README: all listed values are machine-learned estimates of what the stated method would give and should not be cited as calculations or measurements. Some random noise has been added.

The predicted relaxed film-substrate work of separation for TiAl (101) on AlF₃ (01-12) (rhombohedral trifluoride structure) with 7.6e14 atoms/cm² of fluorine trapped beneath the film (remark: not checked against measurements), using ML-predicted r²SCAN, is about 0.5 J/m².
Note that the ML-predicted HSE06 interstitial-to-cluster binding energy for a single zinc interstitial trapped by a cluster of four Be substituted next to a vacancy in Ge (germanium) (remark: all defects neutral) is 2.6 eV.
The table lists the ML-predicted r²SCAN segregation energy per dopant atom for the CaSi/Ge (001) interface with a single zinc interstitial (remark: an idealized interface) as about -2.54 eV.
ML-predicted HSE06 puts the binding energy (positive if they attract) (between neutral defects) for S on Ge's site next to interstitial Zn in zinc-blende SiGe (F-43m, an ordered alloy) at about 1.8 eV.
If you need the work of separation after relaxation for the V (110)/V-ended V₂AlC (0001) (211 MAX structure) boundary decorated with chlorine at 3/4 monolayer coverage (remark: this method has passed no lab check, and failed one on pairs that react), ML-predicted r2SCAN+rVV10 gives 1.2 J/m².
The ML-predicted r²SCAN work of separation (relaxed separated slabs minus the joined interface, per unit area, with the impurity on its preferred side) for a film of Ru (0001) on Y₂SiO₅ (-111) (X2 oxyorthosilicate structure) with 4.0e14 chlorine atoms per square centimetre at the interface (remark: not checked against measurements) is 0.7 J/m².
Evaluating the complex binding energy (neutral pair from neutral constituents, > 0 is attractive) for Si on P's site next to interstitial Ni in zinc-blende GaP (F-43m) with ML-predicted HSE06 gives 1.67 eV.
The ML-predicted r²SCAN functional places the minimum segregation energy (interface minus semiconductor interior, at the most favourable site) for one molybdenum atom in an interstitial position at the interface between ZrCu₅ (relaxed from COD 1524372) and Si (111) (remark: an idealized interface) at -2.3 eV.
ML-predicted r²SCAN | VN (001) (rock salt structure) covered first with sulfur at a dose of 1.2e15 cm^-2 and then with Ag (111) (remark: not checked against measurements) | relaxed work of separation (impurity left on the energetically preferred surface) | 0.63 J/m²
In the case of Cl on P's site next to Ge on Ga's site in zinc-blende GaP (F-43m), the binding energy E_b for neutral defects (energy released on pairing) from ML-predicted HSE06 is about 0.6 eV.
Turning to Ge on B's site next to interstitial Ti in h-BN (P63/mmc), the ML-predicted HSE06 binding energy of the complex (neutral pair from neutral constituents, positive means attraction) amounts to 2.1 eV.
Here the association energy (neutral pair from neutral constituents, isolated defects minus complex) for a carbon–cobalt defect pair (C$_\text{i}$–Co$_\text{Zn}$) in ZnSe is given by ML-predicted HSE06 as 3.46 eV.
The ML-predicted r²SCAN value of the segregation energy per atom (most stable interface position minus a position inside the semiconductor) for tellurium occupying one Ge site at the interface of Ge (111) with an overlayer of Zr (remark: an idealized interface) is -2.1 eV.
Estimated binding energy (neutral defects, isolated defects minus complex) for In on Ti's site next to N on O's site in anatase TiO2 (I41/amd) (ML-predicted HSE06): 0.2 eV.
